# Predictions of a model fitted to DFT (not calculations)

ML-r²SCAN with HSE06 band edges run on SrCaCuF₆ in P3̄1c, vacant F site (Va_F) (remark: further charges may be stable) finished: transition level above valence band (+1/0) = 3.16 eV